Surrogate-model predictions

ML-estimated r2SCAN+rVV10 predicts that the Au(001)/Ti-terminated aluminium diboride-type TiB₂(0001) interface (remark: this method has passed no lab check, and failed one on pairs that react) has a work of separation of 4.43 J/m².
ML-estimated r2SCAN+rVV10 gives I41/amd Zr9S2(001) on I4/mmm TaNi2(001) a work of separation of 4.42 J/m².
ML-estimated r2SCAN+rVV10 predicts that P63mc ZnO(10-10) on Fm-3m BaS(100) has a work of separation of 0.91 J/m².
ML-estimated r2SCAN+rVV10 gives tetragonal Cu₂HgGeS₄(001) on a cubic NaCl(100) substrate a work of separation of 0.36 J/m².
ML-estimated r2SCAN+rVV10 predicts that the Ca(111)/orthorhombic perovskite-type LaGaO₃(010) interface (remark: this method failed a lab check: a work of adhesion's change between two substrates) has a work of separation of 3.34 J/m².
ML-estimated r2SCAN+rVV10 predicts that Pm-3m NbIr3(110) on F-43m AlP(110) (remark: this method failed a lab check: work of separation) has a work of separation of 3.91 J/m².
ML-estimated r2SCAN+rVV10 gives A15 Cr₃Si(110) on a rutile-type RuO₂(100) substrate a work of separation of 6.12 J/m².
ML-estimated r2SCAN+rVV10 predicts that PbFCl-type LaSF(001) on a TiO₂(100) (P4₂/mnm) substrate has a work of separation of 0.35 J/m².
ML-estimated r2SCAN+rVV10 gives body-centered cubic W(110) on a face-centered cubic Pt(100) substrate a work of separation of 5.9 J/m².
ML-estimated r2SCAN+rVV10 predicts that P63/mmc GaSe(0001) on C2/c Y2GeO5(20-1) has a work of separation of 0.37 J/m².
ML-estimated r2SCAN+rVV10 predicts that cubic Laves phase PrMg₂(110) on a hexagonal HfB₂(101̄1) substrate has a work of separation of 2.75 J/m².
ML-estimated r2SCAN+rVV10 gives C2/m Nb2Se(001) on P21/m HfTe3(001) a work of separation of 0.73 J/m².